Compound & Symmetry & Case & Functional & Remark & Result \\
\hline
HfTi4S8 & R-3m & (11-26) surface & ML-r2SCAN+rVV10 & - & E$_{vac}$ − E$_{F}$ 4.7 eV \\
melt-quenched amorphous Si$_{17.4}$Y$_{10.9}$Ta$_{5.8}$O$_{65.8}$ & - & - & ML-r2SCAN with HSE06's shift & a learned potential made the glass; this method failed a lab check & estimated Tauc gap energy E$_{T}$ 5.4 eV \\
BaAu2Zn5 & Immm & - & ML-r2SCAN & - & enthalpy of formation -0.3 eV/atom \\
Dy$_{5}$GeS$_{5}$ & Cm & - & ML-r2SCAN & - & bulk elastic modulus 77 GPa \\
NaSrSb & F-43m & neutral Sb vacancy ($\mathrm{V_{Sb}}$), Sb-rich growth conditions & ML-r2SCAN+rVV10 & - & formation enthalpy 4.0 eV \\
a-Be$_{0.6}$Y$_{0.4}$O$_{1.2}$ in contact with single-layer MoSe$_{2}$ & - & - & ML-r2SCAN with hybrid band edges & a learned potential made the glass; this method failed a lab check & barrier height for electrons going from MoSe$_{2}$ to Be$_{0.6}$Y$_{0.4}$O$_{1.2}$ 3.2 eV \\
LaC$_{9}$ & C2/m & - & ML-r2SCAN & - & electron-phonon resistivity at 300 K 14 μΩ·cm \\
Na$_{3}$DySb$_{2}$ & P-3m1 & native Dy interstitial ($\mathrm{Dy_{i}}$) & ML-r2SCAN with HSE06 band edges & further charges may be stable; 4f levels left out & (+/0) donor level above the valence band 0.4 eV \\
BiGa$_{3}$O$_{6}$ & P-1 & Br atom occupying an O lattice site ($\mathrm{Br_{O}}$) & ML-r2SCAN with HSE06 band edges & further charges may be stable & (+/0) donor level above the valence band 3.6 eV \\
Hf$_{7}$SiO$_{16}$ & Pc & - & ML-HSE06 & - & electronic part of the relative permittivity (ε$_{el}$) 4.1 \\
c-BN (001) contacted by NbNi$_{3}$ & - & - & ML-r2SCAN & - & interface energy per unit area 3.9 J m⁻² \\
(010)-oriented ordered SrHf$_{0.5}$Ti$_{0.5}$N$_{2}$ surface & Pmn2$_{1}$ & - & ML-r2SCAN & - & E$_{vac}$ − E$_{VBM}$ 2.5 eV \\
LaGa$_{3}$O$_{6}$ & P-4m2 & - & ML-r2SCAN & - & estimated energy band gap 3.0 eV \\
chromium tetrafluoride (CrF$_{4}$) & P2$_{1}$/c & - & ML-HSE06 & - & estimated energy band gap 3.4 eV \\
interface of Al$_{x}$Ga$_{1-x}$N (x = 0.375) with In$_{x}$Ga$_{1-x}$N (x = 0.375) (substrate: GaN(0001)) & - & - & ML-HSE06 + spin-orbit coupling & this method failed a lab check & barrier height for electrons going from Al$_{0.375}$Ga$_{0.625}$N to In$_{0.375}$Ga$_{0.625}$N -1.4 eV \\
melt-quenched amorphous Zr$_{14.2}$Si$_{12.8}$Bi$_{7.6}$O$_{65.4}$ & - & - & ML-r2SCAN+rVV10 & a learned potential made the glass & energy of formation -2.9 eV/atom \\